Estimates from a network trained on simulations for materials that may not exist (not first-principles results).

Calculations on Mn₄Ti₃Ge₂O₁₈ in C2/m with ML-HSE yield an estimated E_gap of 3.05 eV.